Estimated by a model fitted to DFT

P4/mmm FePt(001)/P6_3/mmc Tc(10-10) / surrogate r2SCAN+rVV10 / ideal work of separation (W_sep): 5.4 J/m2
P63/mmc V2AlC(0001) on P42/mnm MoO2(101) / surrogate r2SCAN+rVV10 / ideal work of separation (W_sep): 4.25 J/m2
Pnma Co2Si(101)/C2/m Nb2Se(001) / surrogate r2SCAN+rVV10 / ideal work of separation (W_sep): 2.53 J/m2
Fm-3m MgO(100)/Ibam SiSe2(110) / surrogate r2SCAN+rVV10 / ideal work of separation (W_sep): 0.24 J/m2